Estimates from a network trained on simulations for known or invented materials (not simulated directly):

Calculations on rhombohedral lanthanum cobalt yttrium oxide La<sub>2</sub>CoYO<sub>6</sub> in R-3, #148 (at 300 kelvin) with ML-r2SCAN+U yield a four phonon percent of heat carrying phonons scattering of 19.0. With ML-r²SCAN, we obtain for tetragonal strontium indium germanide SrInGe<sub>2</sub> in P4/mmm, #123 a colour CIELAB (L*) of 88.5. Calculations on tetragonal molybdenum chromium carbide Mo<sub>2</sub>Cr<sub>2</sub>C<sub>3</sub> in P4/mmm, #123 with ML-r²SCAN yield a reflectance (633 nm) of 57.9 %. Calculations on trigonal Ca<sub>8</sub>Sc<sub>6</sub>Sn<sub>6</sub>Pd<sub>7</sub>Rh<sub>7</sub> in P3m1, #156 with ML-r²SCAN yield an interband ε2 (1.25 eV) of 22.2. With ML-r²SCAN, we obtain for tetragonal Pt<sub>2</sub>Zn intermetallic in I4/mmm, #139 a widest phonon gap of 1 cm-1. Calculations on interstitial H in LaGaO3 in Pnma (in the growth that favours it most) with ML-r2SCAN with HSE06 band edges (remark: further charges may be stable) yield a formation energy with Fermi level at valence band top (charge -1) of 7.26 eV. Calculations on orthorhombic La<sub>6</sub>Mg<sub>5</sub>Zn intermetallic in Pnma, #62 with ML-r²SCAN yield a permittivity at 633 nm (ε2) of 19.7. With ML-r²SCAN, we obtain for monoclinic potassium lithium cerium oxide KLiCeO<sub>3</sub> in P2<sub>1</sub>/m, #11 a r2SCAN gap without the coupling of 2.56 eV.